According to ML-r²SCAN, Zn15Au2Ca2 (P1, No. 1) has a free-carrier plasma frequency of 4.69 eV.
According to ML-r²SCAN, Mo2Ti7CaN9 (I4132, No. 214) has a free-carrier plasma frequency of 3.33 eV.